Output of a DFT surrogate for known or invented materials (not calculations):

Compound  Symmetry  Functional  Remark  Result
In0.1875Ga0.8125As0.9375P0.0625/In0.375Ga0.625As on AlAs0.5Sb0.5(110)  -  ML-HSE06 + SOC  this method failed a lab check  electron barrier from the first layer into the second -0.02 eV
bismuth titanium selenide (Bi<sub>4</sub>Ti<sub>3</sub>Se)  No. 6  ML-r2SCAN+rVV10, quasi-harmonic to first order  -  mean linear thermal expansion at 300 K by r2SCAN 13.5 10⁻⁶/K